Estimates, from a fitted model

Panel (b): Mo0.9W0.1Se2, room-temperature ML-estimated band gap 1.55 electron-volts.
We note that Nb2Ca4S0.01Se5.99O21 has an ML-estimated band gap of 3.74 eV.